Compound	Symmetry	Case	Theory	Remark	Result
La(111) on V2C(110) (ζ-Fe2N structure)	-	-	ML-r²SCAN+rVV10	this method failed a lab check	work of separation 3.04 J/m²
CuMgAlS3 (copper magnesium aluminum sulfide)	Cm, no. 8	neutral S vacancy (VS), S-rich limit	ML-HSE06 hybrid DFT	-	formation energy 3.48 eV